ML estimates for possibly hypothetical materials

When AgGa2SnTe4 [I-42m] is calculated with ML-r2SCAN+rVV10, the bulk elastic modulus is 41.5 GPa.
We ran ML-r²SCAN on Ca8MnGe7O24 (0 0 1) [P-1] and found that its surface energy per unit area is 1.38 J m-2.
When Si2Te3 [C2/c] is calculated with ML-r²SCAN, the orientation-averaged linear expansion coefficient α(300 K) is 16.0 ppm/K.
We ran ML-r2SCAN+U on Ba4Sn2WMoO12 [R-3m] and found that its enthalpy of formation is -2.54 eV/atom.
When the AlP0.6875As0.3125/InP heterojunction, pseudomorphic on AlAs0.0625P0.9375(001) is calculated with ML-HSE06 + SOC (remark: this method failed a lab check), the conduction band offset Ec(InP) − Ec(AlAs0.3125P0.6875) is -0.01 eV.
We ran ML-GGA-PBEsol on CaAu2In5 [Immm] and found that its bulk elastic modulus is 62 GPa.
When a titanium atom occupying a hafnium lattice site in Ba3HfF10 [Cmcm] is calculated with ML-HSE06 (remark: further charges may be stable), the acceptor level (0/−) above Ev is 6.19 eV.
When BaCe7Hf16Ag8 [R-3m] is calculated with ML-r²SCAN, the Drude plasma frequency is 1.89 eV.
We ran ML-HSE06 on RbCsMgH4 [Cmcm] and found that its estimated band gap is 4.05 eV.
When the Sn0.0625Ge0.9375/B heterojunction, pseudomorphic on Ge(001) is calculated with ML-HSE06 + SOC (remark: this method failed a lab check), the conduction band offset Ec(B) − Ec(Ge0.9375Sn0.0625) is 0.07 eV.
We ran ML-r²SCAN on the (102) surface of TiVIr6 [P4/mmm] and found that its vacuum work function is 4.79 eV.
When R-3m Th3N4(0001) on R-3m Ba3V2O8(0001) is calculated with ML-r2SCAN+rVV10 with HSE06 band edges, the valence band offset Ev(Th3N4) − Ev(Ba3V2O8) is 3.42 eV.
We ran ML-r²SCAN on H-terminated diamond(110) with a VN overlayer and found that its interface energy is 0.56 J m-2.
We ran ML-r2SCAN+rVV10 with HSE06 band edges on CuAu(101) in contact with ThO2(110) and found that its n-SBH is 3.58 eV.
We ran ML-r2SCAN+rVV10 on the (10-10) surface of FrMgBr3 [P63/mmc] (from the bulk band edges) and found that its ionization potential is 6.03 eV.
We ran ML-r2SCAN+U on a neutral nickel vacancy in NiMo2O6 [Pbcn] (in the nickel-rich limit) and found that its defect formation enthalpy ΔHf is 2.47 eV.
We ran ML-r²SCAN on Pd2Zn5 (1 1 1) [C2/c] and found that its vacuum work function is 4.29 eV.
We ran ML-r²SCAN on BaBeAsH [P3m1] and found that its enthalpy of formation is -0.81 eV/atom.
We ran ML-HSE06 + SOC on the CdSe/GaP0.0625As0.9375 heterojunction, pseudomorphic on CdS0.4375Se0.5625(110) (remark: this method failed a lab check) and found that its conduction band offset Ec(GaAs0.9375P0.0625) − Ec(CdSe) is -0.10 eV.
When amorphous silicon niobium oxide (Si0.66Nb0.34O2.17) is calculated with an ML model of a learned potential, the mass density (ρ) is 2.93 g/cm3.
When MgPtSi (1 0 0) [Pnma] is calculated with an ML model of the study of adsorption in HSE06+D4 (starting from r2SCAN+rVV10's structures), the HSE06-D4 adsorption energy of CO is -0.89 eV.
We ran ML-r2SCAN+rVV10 with HSE06 band edges on the NiAl(110)/single-layer BiOI contact (remark: this method failed a lab check) and found that its n-SBH is -0.17 eV.
We ran ML-GGA-PBEsol on Y2HfAlIr4 (0 0 1) [I4/mmm] and found that its vacuum work function is 2.58 eV.
We ran ML-LDA on ZnCuTeIrPt [P4/nmm] and found that its enthalpy of formation is -0.12 eV/atom.